Estimates for ideal, clean interfaces

cubic ZrO₂(111) deposited on zircon-type NbBO₄(100)
functional: ML-r2SCAN+rVV10
interface separation energy: 1.39 J m-2

cubic CoSi₂(111) deposited on monoclinic MgWO₄(111̄)
functional: ML-r2SCAN+rVV10
remark: this method failed a lab check: work of separation
interface separation energy: 0.8 J m-2

orthorhombic Au₂O₃(010) deposited on monoclinic Y₂S₃(101̄)
functional: ML-r2SCAN+rVV10
interface separation energy: 1.7 J m-2

P4/nmm SrTiN2(001) on Pnma Sb2S3(100)
functional: ML-r2SCAN+rVV10
interface separation energy: 0.61 J m-2

hexagonal MoS₂(0001) deposited on hexagonal K₃P(101̄0)
functional: ML-r2SCAN+rVV10
interface separation energy: 0.48 J m-2

Rh(111)/Ta₂C(011̄1)
functional: ML-r2SCAN+rVV10
remark: this method has passed no lab check, and failed one on pairs that react
work of interfacial separation per unit area: 5 J m-2

monoclinic TaTe₂(201̄) deposited on orthorhombic Ca₂Si(001)
functional: ML-r2SCAN+rVV10
remark: this method failed a lab check: work of separation
interface separation energy: 1.02 J m-2

I4/mcm Cr5B3(101) on P63/mmc Pm(0001)
functional: ML-r2SCAN+rVV10
interface separation energy: 3.76 J m-2

fcc Rh(111) deposited on cubic ZnS(100)
functional: ML-r2SCAN+rVV10
remark: this method failed a lab check: work of separation
interface separation energy: 2.33 J m-2

face-centered cubic Ag(110) deposited on orthorhombic AgCuS(010)
functional: ML-r2SCAN+rVV10
remark: this method failed a lab check: work of separation
interface separation energy: 1.16 J m-2

tetragonal MoO₂(001) deposited on NaCl-type ThGe(100)
functional: ML-r2SCAN+rVV10
interface separation energy: 1.82 J m-2

B2 TbMg(111) deposited on hcp Er(0001)
functional: ML-r2SCAN+rVV10
interface separation energy: 2.09 J m-2

hexagonal LaZn₅(101̄0) deposited on hexagonal Sr(101̄0)
functional: ML-r2SCAN+rVV10
interface separation energy: 1.64 J m-2

I41md TaP(103) on I4/mmm HfH2(112)
functional: ML-r2SCAN+rVV10
interface separation energy: 2.76 J m-2

Pm-3m TiRu(100) on Pm-3m TbMg(100)
functional: ML-r2SCAN+rVV10
interface separation energy: 3.57 J m-2

α-Ti₃SiC₂(0001) deposited on cubic PbTiO₃(100)
functional: ML-r2SCAN+rVV10
remark: this method failed a lab check: work of separation
interface separation energy: 3.42 J m-2